Machine-learning estimates for possibly hypothetical materials (not calculations)

When amorphous S29Ge5Te66 is calculated with ML-r²SCAN with HSE06's shift (remark: a learned potential made the glass; this method failed a lab check), the predicted Tauc gap is 0.6 eV.